Approximate values from a learned model for real and hypothetical materials (not calculations)

[ML-r²SCAN+rVV10] trigonal BaSb2O6(11-20) covered by trigonal BaZnO2(0001) (remark: this method failed a lab check): work of separation = 1.94 J/m²
[ML-r²SCAN+rVV10 with HSE06 band edges] PdBi2–single-layer MoSSe (S side down) interface (remark: this method failed a lab check): electron barrier = 0.19 eV